Estimates, from a fitted model

For each compound: ML-estimated melting temperature [kelvin]; ML-estimated hardness [GPa]; ML-estimated thermal conductivity [W/(cm K)]; ML-estimated Debye temperature [kelvins]; ML-estimated formation energy [eV/atom]
CuY$_{2}$ is 1100 2.0 0.073 222 -0.19
Ir0.3Co0.7O2 is 1400 12 0.16 499 -1.0
Ge$_{0.14}$Sn$_{0.86}$O$_{2}$ is 1900 12 0.32 558 -2.0
I$_{5}$LiTe$_{2}$ is 550 0.8 0.0062 123 -0.43
Fe$_{1.74}$Ni$_{0.26}$O is 1400 6.0 0.071 369 -0.9
GaNaS$_{2}$ is 1200 1.7 0.035 265 -1.2
Y4PdMg is 1200 2.5 0.011 226 -0.41
LaMn$_{12}$ is 1500 6.2 0.034 384 -0.04
Cd$_{4}$PrSn$_{3}$ is 870 1.8 0.16 193 -0.31
Au$_{2}$Nd$_{9}$Rb$_{2}$S$_{14}$ is 1700 3.0 0.0077 245 -2.1
F$_{15}$ISb$_{2}$ is 380 1.6 0.010 193 -2.1
rubidium aluminum chloride (RbAlCl₄) is 550 0.62 0.0077 166 -2.1
Cr$_{4}$F$_{3}$H$_{10}$NO$_{6}$Si$_{18}$ is 940 5.1 0.031 448 -0.9
Bi$_{2}$Cl$_{17}$Cs$_{9}$Ni is 830 0.78 0.0032 139 -1.8
GdPb is 1700 1.3 0.17 175 -0.70
Al$_{0.25}$Cr$_{0.75}$Te$_{1.6}$ is 1200 2.8 0.014 197 -0.43
HoIn$_{2}$ is 1500 1.7 0.17 211 -0.55
Ce$_{5}$Ni$_{4}$ is 890 2.1 0.013 163 -0.35
CdEuSe$_{4}$Si is 1200 2.1 0.011 200 -1.2
Hg$_{9}$Ir$_{8}$Sm$_{26}$ is 1300 2.9 0.014 176 -0.61
Ti0.58Mn2.42 is 1500 8 0.09 448 -0.19
Pd3Zn2Si0.2Al0.8 is 1500 5.3 0.47 299 -0.70
Nb$_{5}$Sn$_{3}$ is 2000 5.4 0.074 307 -0.27
Au$_{12}$Er$_{3}$HgLa is 1500 2.9 0.18 172 -0.66